Estimates from a network trained on simulations:

## Ra4Bi4Mn2Nb4O23 (space group P4/m)
ML-r²SCAN+U results
average electron effective mass: 1.2 mₑ

## amorphous As40Ge26Te26Se8
ML-HSE results
remark: a learned potential made the glass
estimated energy gap excluding band tails: 1.5 eV

## Sc2Al3 (space group Fdd2), (001) surface
ML-r²SCAN results
E_surf: 1.5 J m⁻²

## Ba2Ga4Ir3Rh3 (space group P-1)
ML-r²SCAN results
E_form: -0.5 eV per atom

## Th7Cd2As5 (space group Cmmm)
ML-r²SCAN results
K0: 90 GPa

## GeSbSe (space group Pnna)
ML-HSE results
optical permittivity ε_opt: 10

## ScH2/GaAs(110) Schottky contact
ML-r²SCAN results
interface energy: 0.4 J m⁻²

## KTaO3/SrZr0.25Ti0.75O3 on NaNbO3(001)
an ML model of a dielectric-dependent hybrid+SOC results
remark: this method failed a lab check
barrier height for holes going from KTaO3 to SrZr0.25Ti0.75O3: -0.2 eV